# Output of a DFT surrogate for materials that may not exist (not simulated directly)

At the ML-r2SCAN+rVV10 level, a-Ta₃₈Zr₁₄Si₁₉H₂₉ (ρ = 2.007 g/cm³) (remark: a learned potential made the glass) shows a ΔEf of -0.24 eV per atom.